Neural-network predictions for possibly hypothetical materials

ML-HSE06 + SOC predicts that Al0.375Ga0.625N/In0.25Al0.75N on Al0.75Ga0.25N(0001) (remark: this method failed a lab check) has an electron barrier from the first layer into the second of -0.47 eV.

ML-HSE06 + SOC predicts that Cd0.25Zn0.75O/GaN, pseudomorphic on GaN(0001) (remark: this method failed a lab check) has an electron barrier from the first layer into the second of 0.90 eV.

ML-HSE06 + SOC predicts that GaAs0.0625Sb0.9375/AlAs0.5P0.5, pseudomorphic on Al0.625Ga0.375P(001) (remark: this method failed a lab check) has an electron barrier from the first layer into the second of -0.11 eV.

ML-HSE06 + SOC gives Al0.125Ga0.875As/Ge on GaAs(001) (remark: this method failed a lab check) an electron barrier from the first layer into the second of -0.06 eV.

ML-HSE06 + SOC gives GaN/In0.1875Al0.8125N, pseudomorphic on AlN(10−10) (remark: this method failed a lab check) an electron barrier from the first layer into the second of 0.18 eV.

ML-HSE06 + SOC predicts that InSb/InAs0.125P0.875, pseudomorphic on In0.125Ga0.875Sb(001) (remark: this method failed a lab check) has an electron barrier from the first layer into the second of -0.36 eV.

ML-HSE06 + SOC gives GaAs/GaP0.9375Sb0.0625, pseudomorphic on In0.375Ga0.625As(001) (remark: this method failed a lab check) an electron barrier from the first layer into the second of 0.12 eV.

ML-HSE06 + SOC gives In0.5Ga0.5As0.1875P0.8125/In0.375Al0.625As0.25P0.75 on GaAs(110) (remark: this method failed a lab check) an electron barrier from the first layer into the second of 0.02 eV.

ML-HSE06 + SOC predicts that In0.9375Ga0.0625As/MgSe, pseudomorphic on InP(110) (remark: this method failed a lab check) has an electron barrier from the first layer into the second of 1.14 eV.

ML-HSE06 + SOC predicts that AlAs0.625Sb0.375/AlSb on InAs0.4375P0.5625(110) (remark: this method failed a lab check) has an electron barrier from the first layer into the second of 0.00 eV.

ML-HSE06 + SOC predicts that InP/In0.75Ga0.25As0.0625P0.9375, pseudomorphic on In0.375Al0.625As(001) (remark: this method failed a lab check) has an electron barrier from the first layer into the second of 0.04 eV.

ML-HSE06 + SOC gives GaAs0.375Sb0.625/In0.3125Al0.6875As0.9375Sb0.0625 on InP(001) (remark: this method failed a lab check) an electron barrier from the first layer into the second of 0.18 eV.

ML-HSE06 + SOC gives In0.0625Al0.5625Ga0.375As/Ge, pseudomorphic on AlAs(001) (remark: this method failed a lab check) an electron barrier from the first layer into the second of -0.29 eV.

ML-HSE06 + SOC gives In0.625Ga0.375As/In0.6875Al0.125Ga0.1875As0.6875Sb0.3125, pseudomorphic on InP(001) (remark: this method failed a lab check) an electron barrier from the first layer into the second of 0.25 eV.

ML-HSE06 + SOC gives GaP0.1875Sb0.8125/AlAs0.5Sb0.5, pseudomorphic on InAs(001) (remark: this method failed a lab check) an electron barrier from the first layer into the second of 0.25 eV.

ML-HSE06 + SOC predicts that In0.4375Al0.1875Ga0.375As0.5Sb0.5/Al0.9375Ga0.0625Sb on Al0.9375Ga0.0625Sb(001) (remark: this method failed a lab check) has an electron barrier from the first layer into the second of 0.89 eV.

ML-HSE06 + SOC predicts that In0.4375Al0.5625As/Al0.6875Ga0.3125As, pseudomorphic on GaAs(001) (remark: this method failed a lab check) has an electron barrier from the first layer into the second of 0.09 eV.

ML-HSE06 + SOC gives GaAs0.125P0.875/Al0.3125Ga0.6875As, pseudomorphic on GaP(001) (remark: this method failed a lab check) an electron barrier from the first layer into the second of -0.12 eV.

ML-HSE06 + SOC predicts that In0.375Ga0.625As/InAs0.25P0.75 on In0.5Al0.5As(001) (remark: this method failed a lab check) has an electron barrier from the first layer into the second of 0.18 eV.

ML-HSE06 + SOC predicts that GaAs/In0.1875Ga0.8125As0.3125P0.6875, pseudomorphic on InAs(110) (remark: this method failed a lab check) has an electron barrier from the first layer into the second of 0.22 eV.

ML-HSE06 + SOC predicts that MgS0.75Se0.125Te0.125/Al0.5625Ga0.4375As0.75P0.25 on Si0.625Ge0.375(001) (remark: this method failed a lab check) has an electron barrier from the first layer into the second of -0.05 eV.

ML-HSE06 + SOC gives In0.125Al0.8125Ga0.0625N/Mg0.125Cd0.25Zn0.625O, pseudomorphic on GaN(0001) (remark: this method failed a lab check) an electron barrier from the first layer into the second of -1.31 eV.

ML-HSE06 + SOC predicts that GaAs/In0.25Al0.25Ga0.5As0.3125P0.6875 on GaAs0.75P0.25(110) (remark: this method failed a lab check) has an electron barrier from the first layer into the second of 0.17 eV.

ML-HSE06 + SOC predicts that In0.5625Ga0.4375P/AlAs0.0625P0.9375, pseudomorphic on Al0.4375Ga0.5625P(001) (remark: this method failed a lab check) has an electron barrier from the first layer into the second of -0.38 eV.

ML-HSE06 + SOC predicts that In0.625Ga0.375As0.6875P0.3125/In0.625Al0.375As0.8125P0.1875, pseudomorphic on In0.0125Al0.9875As(001) (remark: this method failed a lab check) has an electron barrier from the first layer into the second of 0.34 eV.

ML-HSE06 + SOC gives In0.6875Ga0.3125As/Al0.875Ga0.125Sb, pseudomorphic on InP(001) (remark: this method failed a lab check) an electron barrier from the first layer into the second of 0.97 eV.

ML-HSE06 + SOC gives GaSb/Al0.6875Ga0.3125As0.75Sb0.25 on GaSb(110) (remark: this method failed a lab check) an electron barrier from the first layer into the second of -0.21 eV.

ML-HSE06 + SOC predicts that GaAs0.625Sb0.375/In0.3125Ga0.6875As, pseudomorphic on InP(001) (remark: this method failed a lab check) has an electron barrier from the first layer into the second of -0.32 eV.

ML-HSE06 + SOC predicts that Ge/In0.5Al0.1875Ga0.3125As on GaAs(001) (remark: this method failed a lab check) has an electron barrier from the first layer into the second of -0.18 eV.

ML-HSE06 + SOC gives InP/In0.125Al0.6875Ga0.1875As0.875P0.125, pseudomorphic on In0.5Al0.5As(001) (remark: this method failed a lab check) an electron barrier from the first layer into the second of 0.42 eV.

ML-HSE06 + SOC gives CdS0.1875Se0.8125/Si on InAs0.75Sb0.25(001) (remark: this method failed a lab check) an electron barrier from the first layer into the second of -0.32 eV.

ML-HSE06 + SOC gives In0.1875Al0.8125Sb/AlAs0.125Sb0.875, pseudomorphic on GaSb(001) (remark: this method failed a lab check) an electron barrier from the first layer into the second of -0.03 eV.